* amorphous Si$_{37.6}$Ga$_{4.7}$O$_{8.7}$N$_{49.1}$: ML-r²SCAN with HSE06's shift (remark: a learned potential made the glass; this method failed a lab check) estimated Tauc gap 4.39 eV
* amorphous Zr$_{17.9}$Al$_{10.2}$Pb$_{4.4}$Si$_{4}$O$_{63.5}$: ML-r²SCAN with HSE06's shift (remark: a learned potential made the glass; this method failed a lab check) estimated Tauc gap 4.69 eV
* amorphous Si$_{14.9}$La$_{13.3}$Mg$_{11}$O$_{60.8}$: ML-r²SCAN with HSE06's shift (remark: a learned potential made the glass; this method failed a lab check) estimated Tauc gap 6.20 eV
* amorphous germanium-arsenic-tellurium-sulfur (28 at.% Ge, 17 at.% As, 30 at.% Te and 25 at.% S): ML-r²SCAN with HSE06's shift (remark: a learned potential made the glass; this method failed a lab check) estimated Tauc gap 0.85 eV
* amorphous Si66K22Ca12 oxide: ML-r²SCAN with HSE06's shift (remark: a learned potential made the glass; this method failed a lab check) estimated Tauc gap 6.27 eV
* amorphous Zr$_{24.2}$Al$_{3.7}$Hf$_{3.7}$Nb$_{2}$O$_{66.4}$: ML-r²SCAN with HSE06's shift (remark: a learned potential made the glass; this method failed a lab check) estimated Tauc gap 4.73 eV
* amorphous Zr$_{25.6}$Ti$_{5.7}$Al$_{2.4}$O$_{66.3}$: ML-r²SCAN with HSE06's shift (remark: a learned potential made the glass; this method failed a lab check) estimated Tauc gap 4.46 eV
* amorphous Al90Co10 oxide: ML-r²SCAN with HSE06's shift (remark: a learned potential made the glass; this method failed a lab check) estimated Tauc gap 4.46 eV
* amorphous Y$_{19.1}$Al$_{16.1}$Nb$_{7.2}$O$_{31.1}$N$_{26.5}$: ML-r²SCAN with HSE06's shift (remark: a learned potential made the glass; this method failed a lab check) estimated Tauc gap 3.44 eV
* amorphous Zr$_{22.6}$Ta$_{6.7}$Nb$_{2.5}$O$_{68.2}$: ML-r²SCAN with HSE06's shift (remark: a learned potential made the glass; this method failed a lab check) estimated Tauc gap 4.64 eV
* amorphous Sn$_{21.4}$W$_{6.4}$In$_{4.1}$O$_{68.1}$: ML-r²SCAN with HSE06's shift (remark: a learned potential made the glass; this method failed a lab check) estimated Tauc gap 3.23 eV
* amorphous germanium-arsenic-tellurium (47 at.% Ge, 6 at.% As and 47 at.% Te): ML-r²SCAN with HSE06's shift (remark: a learned potential made the glass; this method failed a lab check) estimated Tauc gap 0.35 eV
* amorphous Si$_{18.7}$Ti$_{6.5}$Al$_{5.8}$Zn$_{5}$O$_{64}$: ML-r²SCAN with HSE06's shift (remark: a learned potential made the glass; this method failed a lab check) estimated Tauc gap 4.60 eV
* amorphous W$_{21.3}$Sr$_{7.5}$O$_{71.3}$: ML-r²SCAN with HSE06's shift (remark: a learned potential made the glass; this method failed a lab check) estimated Tauc gap 4.37 eV
* amorphous Hf$_{20.7}$Zr$_{12.7}$O$_{66.7}$: ML-r²SCAN with HSE06's shift (remark: a learned potential made the glass; this method failed a lab check) estimated Tauc gap 5.22 eV
* amorphous Ti$_{21.7}$Si$_{11.7}$O$_{66.7}$: ML-r²SCAN with HSE06's shift (remark: a learned potential made the glass; this method failed a lab check) estimated Tauc gap 4.31 eV